Approximate values from a learned model for materials that may not exist (not calculations).

Q: What does ML-DD-RSH-CAM give for Fe at the Ca position in monoclinic calcium acid pyrophosphate (CaH$_{2}$P$_{2}$O$_{7}$) (No. 15) (remark: further charges may be stable)?
A: The transition level above valence band (+1/0) is 4.1 eV.

Q: What does ML-DD-RSH-CAM give for La at the Sr position in tetragonal strontium fluorochloride (SrClF) (No. 129) (remark: further charges may be stable)?
A: The transition level above valence band (+1/0) is 8.1 eV.

Task: estimate the ML-DD-RSH-CAM result for a vacancy on the O sublattice in rhombohedral Sb$_{3}$InO$_{6}$ (No. 148) (remark: further charges may be stable).
Answer: transition level above valence band (+1/0) 2.1 eV

Q: What does ML-r²SCAN with HSE06 band edges give for antisite Sc on the N sublattice in orthorhombic ScMg$_{2}$PN$_{4}$ (No. 39) (remark: further charges may be stable)?
A: The transition level above valence band (+1/0) is 2.6 eV.

Task: estimate the ML-HSE06 hybrid DFT result for an O interstitial in xenotime erbium phosphate (remark: further charges may be stable; 4f levels left out).
Answer: transition level above valence band (+1/0) 1.0 eV

Task: estimate the ML-r²SCAN with HSE06 band edges result for interstitial Sb in ScSbO4 (P2/c) (remark: further charges may be stable).
Answer: transition level above valence band (+1/0) 4.2 eV

Q: What does ML-r²SCAN with HSE06 band edges give for W on Mg's site in Mg3WO6 (R-3) (remark: further charges may be stable)?
A: The transition level above valence band (+1/0) is 4.1 eV.

Q: What does ML-r²SCAN+rVV10 with HSE06 band edges give for a Cs interstitial in hexagonal cesium cadmium chloride (CsCdCl$_{3}$) (No. 194) (remark: further charges may be stable)?
A: The transition level above valence band (+1/0) is 4.0 eV.

Q: What does ML-r²SCAN with HSE06 band edges give for an O interstitial in monoclinic Ga$_{2}$Ba$_{4}$O$_{7}$ (No. 14) (remark: further charges may be stable)?
A: The transition level above valence band (+1/0) is 0.7 eV.

Task: estimate the ML-HSE06 hybrid DFT result for F at the Te position in triclinic Mo$_{2}$BaTe$_{4}$ (No. 2) (remark: further charges may be stable).
Answer: transition level above valence band (+1/0) 0.6 eV

Q: What does ML-HSE06 hybrid DFT give for Ni on O's site in ZrAlAg2BiO6 (P1) (remark: further charges may be stable)?
A: The transition level above valence band (+1/0) is 1.6 eV.

Q: What does ML-HSE06 hybrid DFT give for Sn at the Y position in monoclinic yttrium pentaphosphide (YP$_{5}$) (No. 11) (remark: further charges may be stable)?
A: The transition level above valence band (+1/0) is 0.3 eV.

Q: What does ML-DD-RSH-CAM give for antisite O on the As sublattice in hexagonal Ba$_{3}$BO$_{3}$As (No. 194) (remark: further charges may be stable)?
A: The transition level above valence band (+1/0) is 1.6 eV.

Q: What does ML-DD-RSH-CAM give for As at the S position in triclinic niobium trisulfide (NbS$_{3}$) (No. 2) (remark: further charges may be stable)?
A: The transition level above valence band (+1/0) is 0.5 eV.

Task: estimate the ML-HSE06 hybrid DFT result for a vacancy on the Sc sublattice in monoclinic Sc$_{8}$YLa$_{7}$Sr$_{16}$O$_{40}$ (No. 4) (remark: further charges may be stable).
Answer: transition level above valence band (+1/0) 1.0 eV

Task: estimate the ML-r²SCAN with HSE06 band edges result for Cr on Al's site in AlN (P42/mnm) (remark: further charges may be stable).
Answer: transition level above valence band (+1/0) 2.8 eV

Task: estimate the ML-HSE06 hybrid DFT result for a vacancy on the Mn sublattice in monoclinic MnGeO$_{4}$ (No. 12) (remark: further charges may be stable).
Answer: transition level above valence band (+1/0) 1.2 eV

Task: estimate the ML-HSE06 hybrid DFT result for antisite Te on the K sublattice in trigonal Ag$_{2}$KCsTe$_{2}$ (No. 164) (remark: further charges may be stable).
Answer: transition level above valence band (+1/0) 0.4 eV

Task: estimate the ML-HSE06 hybrid DFT result for a S interstitial in rhombohedral PtBa$_{2}$S (No. 166) (remark: further charges may be stable).
Answer: transition level above valence band (+1/0) 0.3 eV

Q: What does ML-r²SCAN+rVV10 with HSE06 band edges give for As vacancy in ThAg2As2 (P-3m1) (remark: further charges may be stable)?
A: The transition level above valence band (+1/0) is 0.9 eV.

Task: estimate the ML-HSE06 hybrid DFT result for a vacancy on the F sublattice in rhombohedral gallium fluoride (remark: further charges may be stable).
Answer: transition level above valence band (+1/0) 6.2 eV

Q: What does ML-HSE06 hybrid DFT give for F at the O position in rhombohedral BaMg$_{3}$C$_{4}$O$_{12}$ (No. 155) (remark: further charges may be stable)?
A: The transition level above valence band (+1/0) is 3.7 eV.

Q: What does ML-r²SCAN with HSE06 band edges give for Dy at the Ru position in triclinic Al$_{2}$Ru$_{3}$Si$_{3}$ (No. 2) (remark: further charges may be stable; 4f levels left out)?
A: The transition level above valence band (+1/0) is 0.2 eV.

Q: What does ML-r²SCAN with HSE06 band edges give for N at the O position in orthorhombic magnesium orthosilicate (Mg$_{2}$SiO$_{4}$) (No. 74) (remark: further charges may be stable)?
A: The transition level above valence band (+1/0) is 1.4 eV.

Q: What does ML-HSE06 hybrid DFT give for Cr at the Te position in orthorhombic BeHg$_{2}$Te$_{3}$ (No. 36) (remark: further charges may be stable)?
A: The transition level above valence band (+1/0) is 0.1 eV.

Task: estimate the ML-DD-RSH-CAM result for a H interstitial defect in cubic rubidium hexafluorosilicate (Rb$_{2}$SiF$_{6}$) (No. 225) (remark: further charges may be stable).
Answer: transition level above valence band (+1/0) 8.6 eV

Task: estimate the ML-r²SCAN+rVV10 with HSE06 band edges result for interstitial Se in Cd4ZnSe5 (R3m) (remark: further charges may be stable).
Answer: transition level above valence band (+1/0) 0.3 eV

Q: What does ML-r²SCAN with HSE06 band edges give for Fe at the Sb position in orthorhombic BaSbO$_{2}$Cl (No. 63) (remark: further charges may be stable)?
A: The transition level above valence band (+1/0) is 0.5 eV.

Task: estimate the ML-HSE06 hybrid DFT result for I at the Se position in orthorhombic Ge$_{4}$Se$_{9}$ (No. 29) (remark: further charges may be stable).
Answer: transition level above valence band (+1/0) 1.3 eV

Task: estimate the ML-HSE06 hybrid DFT result for Br on S's site in Hf3ZrS8 (R-3m) (remark: further charges may be stable).
Answer: transition level above valence band (+1/0) 1.7 eV

Task: estimate the ML-DD-RSH-CAM result for Nb at the Hf position in monoclinic hafnium oxysulfate (HfO(SO$_{4}$)) (No. 11) (remark: further charges may be stable).
Answer: transition level above valence band (+1/0) 4.7 eV

Q: What does ML-DD-RSH-CAM give for a vacancy on the O sublattice in tetragonal Sc$_{2}$SrRa$_{2}$O$_{6}$ (No. 139) (remark: further charges may be stable)?
A: The transition level above valence band (+1/0) is 4.5 eV.